- monoclinic La₂MgBaO₅ [#5], (001) slab: an ML model of the study of adsorption in HSE06+D4 (starting from r2SCAN's structures) HSE06+D4 adsorption energy of hydrogen 0.3 eV
- LaIr2Sb2 [P4/nmm], (001) surface: ML-RPBE energy of hydrogen adsorption with the revised Perdew–Burke–Ernzerhof (RPBE) functional -0.5 eV
- monoclinic Zr₆GeTa₂O₁₈ [#4], (001) slab: an ML model of the study of adsorption in HSE06 (starting from r2SCAN's structures) HSE06 adsorption energy of OH 1.1 eV
- hexagonal InCoU [#189], (112̄1) slab: ML-RPBE energy of oxygen adsorption with the revised Perdew–Burke–Ernzerhof (RPBE) functional -2.1 eV
- BiPtS [C2/m], (131) surface: ML-r2SCAN meta-GGA DFT-r2SCAN H₂O adsorption energy -0.5 eV
- cubic AlGaRu₂ [#225], (211) slab: ML-RPBE energy of hydrogen adsorption with the revised Perdew–Burke–Ernzerhof (RPBE) functional -0.5 eV
- Mg2CoGe [P63/mmc], (0001) surface: ML-RPBE energy of hydrogen adsorption with the revised Perdew–Burke–Ernzerhof (RPBE) functional -0.3 eV
- orthorhombic Sb₄CS [#74], (101) slab: ML-RPBE energy of nitrogen adsorption with the revised Perdew–Burke–Ernzerhof (RPBE) functional 1.0 eV